Estimates for ideal, clean interfaces

hexagonal AuSn (0001) deposited on B2 TbMg (100)
functional: ML-predicted r2SCAN+rVV10
work of separation W_sep: 3.3 J m-2

rhombohedral Pt2Te3 (0001) deposited on orthorhombic CaH2 (001)
functional: ML-predicted r2SCAN+rVV10
remark: this method failed a lab check: work of separation
work of separation W_sep: 0.3 J m-2

Rh (001)/C40-type NbSi2 (0001) stack
functional: ML-predicted r2SCAN+rVV10
remark: this method has passed no lab check, and failed one on pairs that react
work of separation W_sep: 5.3 J m-2

Im-3m W(111) on P-3m1 CaI2(0001)
functional: ML-predicted r2SCAN+rVV10
remark: this method failed a lab check: work of separation
work of separation W_sep: 0.5 J m-2

trigonal IrGe4 (10-11) deposited on hexagonal Cr2AlC (0001)
functional: ML-predicted r2SCAN+rVV10
work of separation W_sep: 3.8 J m-2

hexagonal KSnAs (10-10) deposited on tetragonal LaOBr (001)
functional: ML-predicted r2SCAN+rVV10
work of separation W_sep: 0.3 J m-2

Nb(110) on MgGa2O4(001) (spinel structure)
functional: ML-predicted r2SCAN+rVV10
remark: this method failed a lab check: a work of adhesion's change between two substrates
work of separation W_sep: 1.6 J m-2

tetragonal CsAuCl3 (112) deposited on cubic Cs2TeCl6 (110)
functional: ML-predicted r2SCAN+rVV10
work of separation W_sep: 0.2 J m-2